Estimates for ideal, clean interfaces

{"compound": "ThN (100) covered by Au (111)", "method": "surrogate r2SCAN+rVV10", "work of separation W_sep [J/m²]": 2.65}